These calculated values have been blurred a little, so none is exact

crystal & space group & system & theory & remark & result \\
\hline
silicon & - & Al_Si substitutional defect paired with substitutional N on the Si site at nearest-neighbour distance & approximate HSE06 & - & binding energy (positive if they attract) (between neutral defects) 2.16 eV \\
monoclinic ZrO2 & - & 1NN complex of a single C atom replacing O with Nb occupying one Zr site & approximate HSE06 & C_O–Nb_Zr(+7) may not be converged; C_O(+6) may not be converged & energy lowering upon pairing, C_O(+6) + Nb_Zr(+1) → C_O–Nb_Zr(+7) -0.77 eV \\
monoclinic HfO2 & P21/c & one C atom in place of a host O atom and one C atom in place of a host O atom on neighbouring sites & approximate HSE06 & a level of C_O–C_O may be missing & binding energy of the complex formed via C_O(-1) + C_O(-1) → C_O–C_O(-2) 2.33 eV \\
α-GaN & - & O_N substitution beside C substituting for Ga & approximate HSE06 & - & neutral complex dissociation energy 1.13 eV \\
zinc-blende SiGe & F-43m & Ga at a Si site next to a F_i interstitial, an ordered alloy & approximate HSE06 & Ga_Si–F_i(0) can rearrange into a lower defect; Ga_Si–F_i can rearrange into a lower defect; F_i(+1) can rearrange into a lower defect; F_i can rearrange into a lower defect & reaction energy gain for Ga_Si(-1) + F_i(+1) → Ga_Si–F_i(0) 0.2 eV \\
wurtzite AlN & - & nearest-neighbour configuration of a single Y atom replacing Al and the Ca-on-Al substitution & approximate HSE06 & - & fixed-charge binding energy for Ca_Al(0) + Y_Al(0) → Ca_Al–Y_Al(0) 0.19 eV \\
germanium & - & nearest-neighbour configuration of Sn substituting for Ge and the P_Ge substitutional defect & approximate HSE06 & - & binding energy in the neutral charge state -0.17 eV \\
β-Ga2O3 & - & C on the O site paired with C on the O site & approximate HSE06 & - & binding energy for E_F pinned at the conduction band's bottom 2.86 eV \\
anatase (TiO2) & - & substitutional Mg on the Ti sublattice beside substitutional F on the O sublattice & approximate HSE06 & - & binding energy for all-neutral constituents 3.08 eV \\
cubic diamond (C) & - & nearest-neighbour configuration of B substituting for C and a single Mg atom replacing C & approximate HSE06 & - & binding energy of the pair in charge state +1 3.38 eV \\
wurtzite ZnO & - & O vacancy as a nearest neighbour of one F atom in place of a host O atom & approximate HSE06 & - & pair binding energy (F_O(+1) + v_O(+2) → F_O–v_O(+3)) -1 eV \\
zinc-blende ZnTe & - & first-neighbour pair formed by substitutional P on the Te site and a vacant Te site & approximate HSE06 & the host may rearrange around P_Te–v_Te(-1); P_Te–v_Te can rearrange into a lower defect; v_Te can rearrange into a lower defect & binding energy of the -1 complex 0.3 eV \\
alpha-quartz SiO2 & - & C in place of one O atom paired with a Mg atom occupying a Si site & approximate HSE06 & - & binding energy (positive if they attract) (C_O(0) + Mg_Si(-2) → C_O–Mg_Si(-2)) -0.39 eV \\
β-Si3N4 & - & C_Si-Ge_Si pair & approximate HSE06 & the host may rearrange around C_Si–Ge_Si(-4); some electrons of C_Si–Ge_Si(-4) may be the host's own; C_Si–Ge_Si(-4) may not be converged & binding energy for C_Si(-2) + Ge_Si(-2) → C_Si–Ge_Si(-4) -0.43 eV \\
α-SnO & P4/nmm & one Y atom in place of a host Sn atom next to substitutional Ga on the Sn site & approximate HSE06 & - & binding energy (positive if they attract) (Ga_Sn(+1) + Y_Sn(+1) → Ga_Sn–Y_Sn(+2)) 1.46 eV \\
bulk 2H-MoS2 & - & W substituting for Mo with N at a site normally held by S as its nearest neighbour & approximate HSE06 & - & fixed-charge binding energy for N_S(-1) + W_Mo(0) → N_S–W_Mo(-1) 0.48 eV \\
4H-SiC & - & Be_Si-Cl_C complex & approximate HSE06 & - & binding energy of the -1 complex 2.69 eV \\
quartz-type GeO2 & - & hydrogen interstitial next to an extra, interstitial hydrogen atom & approximate HSE06 & the host may rearrange around H_i(-1) & binding energy of the pair in charge state 0 2.3 eV \\
bulk 2H-WS2 & - & interstitial H and the Re_W substitutional defect on neighbouring sites & approximate HSE06 & the donor level of Re_W is probably too deep & fixed-charge binding energy for Re_W(+1) + H_i(+1) → Re_W–H_i(+2) 0.27 eV \\
bixbyite In2O3 & Ia-3 & F at a site normally held by O and C substituting for O on neighbouring sites & approximate HSE06 & the host may rearrange around C_O–F_O(+5); C_O–F_O(+5) may not be converged; the host may rearrange around C_O(+4) & energy lowering upon pairing, C_O(+4) + F_O(+1) → C_O–F_O(+5) -1.21 eV \\
alpha-Al2O3 & - & Cl on O's site next to F on O's site & approximate HSE06 & - & pair binding energy (Cl_O(+1) + F_O(-1) → Cl_O–F_O(0)) 1.02 eV \\
rutile SnO2 & - & In on Sn's site next to Zn on Sn's site & approximate HSE06 & the host may rearrange around In_Sn–Zn_Sn(0) & association energy for In_Sn(0) + Zn_Sn(0) → In_Sn–Zn_Sn(0) 1.78 eV \\
zinc-blende AlAs & - & substitutional tellurium on the arsenic sublattice beside an O_As substitution & approximate HSE06 & the host may rearrange around O_As–Te_As(0) & energy released by the reaction O_As(-1) + Te_As(+1) → O_As–Te_As(0) 0.77 eV \\
zinc-blende CdTe & - & complex of Ag substituting for Cd and P replacing a Te atom & approximate HSE06 & the host may rearrange around Ag_Cd–P_Te(0) & binding energy (positive if they attract) (between neutral defects) 1.11 eV \\